Surrogate-model predictions

La(001) in contact with HfSi(111)
functional: surrogate r²SCAN+rVV10
remark: this method has passed no lab check, and failed one on pairs that react
work of separation: 2.35 J/m²

C40 TaGe2(0001)/B2 TiTc(100)
functional: surrogate r²SCAN+rVV10
work of separation: 4.6 J/m²

cubic TbHg(111)/hexagonal BeO(0001)A
functional: surrogate r²SCAN+rVV10
remark: this method failed a lab check: work of separation
work of separation: 2.25 J/m²

Fm-3m Pb(111) on P3121 BiPO4(0001)
functional: surrogate r²SCAN+rVV10
remark: this method failed a lab check: work of separation
work of separation: 0.65 J/m²

tetragonal Ta4N5(100)/cubic TaC(100)
functional: surrogate r²SCAN+rVV10
work of separation: 2.34 J/m²

tetragonal Cu2HgSiTe4(001)/tetragonal AgGaSe2(101)
functional: surrogate r²SCAN+rVV10
work of separation: 0.46 J/m²

I4/m Hf5Te4(100) on Fm-3m Ag(111)
functional: surrogate r²SCAN+rVV10
work of separation: 0.86 J/m²

P63/mcm Zr5Al3C(10-10) on Cmc21 Bi2GeO5(100)
functional: surrogate r²SCAN+rVV10
remark: this method failed a lab check: work of separation
work of separation: 3.54 J/m²

orthorhombic RuSb2(110)/perovskite CaSnO3(100)
functional: surrogate r²SCAN+rVV10
work of separation: 0.95 J/m²

Cu(111) on B-ended MoB2(0001) (rhombohedral MoB2 structure)
functional: surrogate r²SCAN+rVV10
remark: this method has passed no lab check, and failed one on pairs that react
work of separation: 3.25 J/m²